Estimates, from a fitted model

For each compound: ML-estimated work function [electronvolts]; ML-estimated bulk modulus [GPa]
Si₀.₀₈Sn₀.₉₂ (space group P6₃/mmc) | 4.34, 51
Mg₉Nd₂Pt₈ | 3.57, 100
Re3Te7Cl7 | 4.83, 24
InH₅CI₃N₂ | 4.84, 11
Pd3S3WO14 | 5.70, 27
SnB₂Te₄ | 4.73, 29
ScCu₃S₃ | 4.59, 80
Ca8Y2In3 | 3.05, 30
CH₅N₂InCl₃ | 5.10, 13
La0.8Y0.2Ge2 | 3.78, 70
Ba₀.₃Sr₀.₇TiO₃ | 4.31, 150
CsAsS₃F₆ | 5.14, 11
Sc₀.₃Y₀.₇B₆.₂ | 4.88, 170
SrFe₂Sb₂ | 2.89, 53
Ni₃O₂ | 5.10, 180
S₄CuZnC₄N₄ | 5.32, 18
Cd0.05Xe0.95 | 3.72, 4.6
Cu₁.₄₂Tl₀.₃Zn₁.₁₆Mn₀.₉₉Se₄ | 5.28, 59
NiPdO₂ | 5.28, 180
La₀.₈Sr₂.₂Mn₂O₇ | 4.35, 130
NaSe₃ (space group Cmcm) | 4.69, 17
Sb2O2S | 5.05, 28
SnTe₂ | 5.13, 29
PtBi4S7 | 5.21, 43
Rb₆ScTe₃I₂₁ | 4.94, 13
LiAs₃ (space group C2/m) | 4.51, 31
Ho₂Se₃ | 4.43, 60
Ga6Ca | 3.97, 58
Cs₃P | 1.65, 14
SiRh3 (space group Pm-3n) | 4.92, 250